Values estimated by a neural network for known or invented materials:

ML-r2SCAN+rVV10 predicts that triclinic Ag(PF$_{6}$)$_{2}$ (P$\bar{1}$) has an estimated direct-gap volume deformation potential a$_{V}$ of 0.30 eV.
ML-r2SCAN meta-GGA predicts that trigonal AgZnScF$_{6}$ (P$\bar{3}$1c) has an estimated direct-gap volume deformation potential a$_{V}$ of 2.78 eV.
ML-r2SCAN meta-GGA predicts that orthorhombic Ag$_{8}$W$_{3}$SeO$_{16}$ (Fddd) has an estimated direct-gap volume deformation potential a$_{V}$ of 0.51 eV.
ML-r2SCAN+U predicts that monoclinic Sr$_{2}$BiF$_{8}$ (C2/m) has an estimated direct-gap volume deformation potential a$_{V}$ of -0.26 eV.